{"formula": "β-(Al0.625Ga0.375)2O3/β-Al1.25In0.5Ga0.25O3 heterojunction on a (001) β-Al0.5Ga1.5O3 substrate", "xc": "an ML model of a dielectric-dependent hybrid with spin–orbit coupling", "remark": "this method failed a lab check", "hole barrier from the first layer into the second [eV]": -0.20}
{"formula": "CaSn0.5Ge0.5O3/PbTiO3 heterojunction on a (001) BiSc0.75In0.25O3 substrate", "xc": "an ML model of a dielectric-dependent hybrid with spin–orbit coupling", "remark": "this method failed a lab check", "hole barrier from the first layer into the second [eV]": -1.60}
{"formula": "β-In0.25Ga1.75O3/β-AlIn0.5Ga0.5O3 on β-Al0.5In0.25Ga1.25O3(001)", "xc": "an ML model of a dielectric-dependent hybrid with spin–orbit coupling", "remark": "this method failed a lab check", "hole barrier from the first layer into the second [eV]": 0.00}
{"formula": "Ba0.5Ca0.5Zr0.5Hf0.5O3/BaSnO3 on SrHf0.5Sn0.5O3(001)", "xc": "an ML model of a dielectric-dependent hybrid with spin–orbit coupling", "remark": "this method failed a lab check", "hole barrier from the first layer into the second [eV]": 0.07}